The following values are all machine-learning estimates of the named functional's results, rather than calculations or measurements. Some random noise has been added.

Within estimated HSE06, the neutral complex binding energy for the nearest-neighbour configuration of one H atom in an interstitial position and Li occupying one Si site in 3C-SiC comes to 3.93 eV.
[estimated r2SCAN] The segregation energy for B occupying one Si site in the interfacial region of Ti3Rh5/Si(111) (remark: an idealized interface) is -0.7 eV.
This section concerns LaB6(111) (calcium hexaboride structure) covered first with C at 0.85 monolayer coverage and then with Al(111) (remark: this method has passed no lab check, and failed one on pairs that react), whose work of separation in estimated r2SCAN+rVV10 is 1.1 J/m2.
For Te occupying one Si site at the junction of HfRh (relaxed from COD 1522742) and Si(111) (remark: an idealized interface), the segregation energy (negative when the best interface site is more stable than a site inside the semiconductor) expected from estimated r2SCAN is -1.8 eV.
The best-site segregation energy obtained with estimated r2SCAN for ZrGe2 on SiGe(110) with substitutional Te at the interface (remark: an idealized interface) is -2.3 eV.
Based on estimated r2SCAN+rVV10, the work of separation (relaxed separated slabs minus the joined interface, per unit area, with the impurity on its preferred side) for the Al3Sc(111)/anti-CdI2-type Ta2C(01-11) interface with 12.0 atoms of N per square nanometre (remark: this method has passed no lab check, and failed one on pairs that react) is estimated at 2.24 J/m2.
With exchange and correlation described by estimated r2SCAN, the dopant segregation energy (positive if the dopant prefers the semiconductor interior to every interface site) for Zr at an interstitial site at the buried interface of IrSi-covered SiGe(110) (remark: an idealized interface) is -2.96 eV.
What does estimated HSE06 give for the binding energy (separated minus paired, all defects neutral) of a complex of Nb at an interstitial site and substitutional Zn on the W site at nearest-neighbour separation in bulk 2H-WSe2? 5.09 eV.
The estimated r2SCAN segregation energy (negative when the best interface site is more stable than a site inside the semiconductor) for the Ta5B6/Si(110) interface with the vanadium interstitial (remark: an idealized interface) is about -1.9 eV.
The binding energy (cost of moving the two defects far apart, all species neutral) obtained with estimated HSE06 for the F_O substitutional defect paired with a single Co interstitial at nearest-neighbour distance in Al2O3 (C2/m) is -0.1 eV.
The table lists the estimated r2SCAN relaxed adhesion energy (work per area to split the interface, minimized over which surface keeps the impurity) for an overlayer of Sn(100) on α-MoB-type MoB(110) with O at a dose of 1.1e15 cm^-2 at the buried interface (remark: not checked against measurements) as about 0.45 J/m².
